{"formula": "Y3MgInSe7", "sg": "P63, hexagonal", "xc": "ML-r2SCAN meta-GGA", "vibrational free energy at 600 K [meV atom⁻¹]": -185}
{"formula": "Sc4FeAl12", "sg": "C2/m, monoclinic", "xc": "ML-r2SCAN meta-GGA", "spin polarization ratio at the Fermi energy (absolute value) [%]": 0.7}
{"formula": "Sc2CdS4", "sg": "Fd-3m", "case": "at 300 K", "xc": "ML-r2SCAN meta-GGA", "Wigner coherence term as a percentage of total κL": 4.6}
{"formula": "PaO3", "sg": "P21/c, monoclinic", "case": "(10-1) surface", "xc": "ML-r2SCAN meta-GGA", "estimated E_gap at the surface [eV]": 1.72}
{"formula": "CaY2(V2O7)2", "sg": "P-1, triclinic", "case": "(001) surface", "xc": "ML-r2SCAN+U", "estimated E_gap at the surface [eV]": 3.19}
{"formula": "Si10H12Cl2CuN4O2", "sg": "P-1, triclinic", "xc": "ML-r2SCAN+rVV10", "valence-band separation Ev1 − Ev2 within the VBM spin channel [eV]": 0.204}
{"formula": "ordered Ba0.25Ca0.75CrO4", "sg": "P21, monoclinic", "case": "at 300 K", "xc": "ML-r2SCAN meta-GGA", "median mean free path of heat-carrying phonons [nm]": 6.4}
{"formula": "CeK2Si", "sg": "Cm, monoclinic", "xc": "ML-r2SCAN meta-GGA", "Im(ε) at 633 nm": 8.7}
{"formula": "Nb2CIn", "sg": "P63/mmc, hexagonal", "xc": "ML-r2SCAN meta-GGA", "net spin moment [μB per atom]": 0.000}
{"formula": "Pnma TiSi(110) on Pm-3m CuBr3(111)", "xc": "ML-r2SCAN+rVV10", "minimum atom–atom distance between film and substrate [angstrom]": 2.28}
{"formula": "Ca3SiNi7Sn3As", "sg": "P4/mmm, tetragonal", "xc": "ML-r2SCAN meta-GGA", "bulk modulus −V(∂P/∂V) [GPa]": 92}
{"formula": "InFe2BiTeP2O2", "sg": "Pnma, orthorhombic", "xc": "ML-r2SCAN meta-GGA", "remark": "probably metallic, and in good metals electrons carry most of the heat", "κL,min [W/m·K]": 0.606}
{"formula": "CoNiTe4", "sg": "P2/m", "xc": "ML-r2SCAN+rVV10", "relative change in magnetic moment per unit volumetric strain, (dM/M)/(dV/V)": 3.21}
{"formula": "Rb2AgBr3Cl", "sg": "Amm2, orthorhombic", "xc": "ML-r2SCAN+rVV10", "electron density-of-states effective mass [m0]": 5.6}
{"formula": "YHo3Co8Si8", "sg": "I4/mmm", "xc": "ML-r2SCAN meta-GGA", "total density of states (TDOS) at EF [per eV per atom]": 0.407}
{"formula": "TiAl(101) on Pt2Si(112) (ThH2 structure)", "xc": "ML-r2SCAN+rVV10", "remark": "this method failed a lab check", "contact angle [degrees]": 31}
{"formula": "lead(001) bonded to pentatungsten trisilicide (101)", "xc": "ML-r2SCAN+rVV10", "remark": "this method failed a lab check", "W_adh (upper limit 2 × metal surface energy) [J m-2]": 0.92}
{"formula": "film of lead sulfide (111) on YNiSb(110)", "xc": "ML-r2SCAN+rVV10", "interface dipole (ID) [eV]": -0.42}
{"formula": "Sr5Ga2Sn5", "sg": "C2/m, monoclinic", "xc": "ML-r2SCAN meta-GGA", "ε2^inter(1 eV)": 22.0}
{"formula": "V5GaPt4", "sg": "P4/mmm", "xc": "ML-r2SCAN meta-GGA", "θD [K]": 406}
{"formula": "Co6MgAl5", "sg": "Cmmm, orthorhombic", "xc": "ML-r2SCAN meta-GGA", "Debye sound velocity vD [km/s]": 4.93}
{"formula": "NaLiSbPO6", "sg": "R3, rhombohedral", "xc": "ML-r2SCAN+rVV10", "E_coh [eV atom⁻¹]": 4.76}
{"formula": "Y4GaSc3", "sg": "Pmm2, orthorhombic", "xc": "ML-r2SCAN meta-GGA", "Im(ε) at 633 nm": 16.8}
{"formula": "TmMg5", "sg": "Imm2", "xc": "ML-r2SCAN meta-GGA", "total density of states (TDOS) at EF [per eV per atom]": 0.498}
{"formula": "YSc2N3", "sg": "C2/m", "xc": "ML-r2SCAN meta-GGA", "isochoric specific heat capacity (298 K) [kJ/(kg K)]": 0.531}
{"formula": "Fe3Nb13", "sg": "Ibam, orthorhombic", "xc": "ML-r2SCAN meta-GGA", "ε2^inter(0.5 eV)": 146}
{"formula": "BiInTeO6", "sg": "P-31c, trigonal", "xc": "ML-r2SCAN shifted to the HSE06 gap+SOC", "refractive index at 589 nm (E ⊥ c)": 2.26}
{"formula": "ordered Rb0.5Na0.5GaBr4", "sg": "R-3, rhombohedral", "xc": "ML-r2SCAN+rVV10", "basal-plane hole effective mass [m0]": 6.5}
{"formula": "ordered BaSc2In0.5Ga1.5", "sg": "P-4m2, tetragonal", "xc": "ML-r2SCAN meta-GGA", "spin-orbit-corrected cohesive energy E_coh [eV atom⁻¹]": 3.52}
{"formula": "Ba2Ir2GaCs3", "sg": "Cm, monoclinic", "xc": "ML-r2SCAN meta-GGA", "ε2^inter(5 eV)": 2.33}
{"formula": "Hf2Zr11Sc12Co4Ir3", "sg": "P-6m2, hexagonal", "xc": "ML-r2SCAN meta-GGA", "reflectance at 450 nm [%]": 51.7}
{"formula": "Sc6FeSe2", "sg": "P-62m, hexagonal", "xc": "ML-r2SCAN meta-GGA", "reflectance at 650 nm [%]": 51.7}